| Compound | Space group | Functional | Electron band mass [m₀] |
|---|---|---|---|
| As<sub>7</sub>Se<sub>28</sub>Si<sub>4</sub>V | P-1, No. 2 | ML-r2SCAN+rVV10 | 5.1 |